Estimates from a network trained on simulations for possibly hypothetical materials (not first-principles results).

ML-r²SCAN predicts that RhInNi2O6 (R3, rhombohedral) has a G-modulus of 75 GPa.
ML-RPBE predicts that the (001) facet of Ti2Rb2O5 (Cmce, orthorhombic) has a DFT-RPBE adsorption energy E_ads of Cl of 0.9 eV.
ML-r²SCAN gives the (010) facet of CoCaGe2 (Cmcm, orthorhombic) an electron work function of 2.7 eV.
ML-r²SCAN predicts that amorphous lanthanum silicon aluminum titanium oxide (La0.45Si0.36Al0.11Ti0.08O1.72) (remark: a learned potential made the glass) has a predicted bandgap energy with band tails included of 3.8 eV.
ML-r²SCAN predicts that YScPt4Al2 (I4mm) has a G-modulus of 57 GPa.
ML-r²SCAN gives the (010) facet of GeF4 (Fdd2, orthorhombic) (from the bulk band edges) an ionisation energy of 11.2 eV.
ML-r2SCAN+rVV10 with HSE06 band edges gives F-43m indium phosphide (110) on top of R-3m strontium nitride iodide (11-20), coincidence cell 2 a barrier height for holes going from the film to the substrate of 0.2 eV.
ML-HSE06+D3 predicts that HgF2 (P-3m1, trigonal) has a predicted Eg of 2.7 eV.
ML-r2SCAN with HSE06 band edges predicts that Be_Al in ordered AlAs0.5P0.5 (P-4m2, tetragonal) (remark: further charges may be stable) has a transition level ε(0/1−) measured from the VBM of 0.1 eV.
ML-r²SCAN predicts that V_O⁰ in IrPbRhO6 (P321, trigonal) (O-rich limit) has an energy of formation of 2.4 eV.
ML-HSE06 predicts that Ho2CaS4 (Pnma) has an ε_inf of 5.3.
ML-r²SCAN predicts that AuSbF6 (Pca21) has an electron effective mass m* of 0.7 m_0.